Output of a DFT surrogate for possibly hypothetical materials (not first-principles results):

Q: What does ML-r²SCAN give for a (2-1-12)-oriented Fe9Co4Si11 surface (space group P-31m, #162)?
A: The work function is 4.76 eV.

Q: What does ML-r2SCAN+rVV10 give for ZrB8 (space group R-3m, #166)?
A: The bulk modulus is 233 GPa.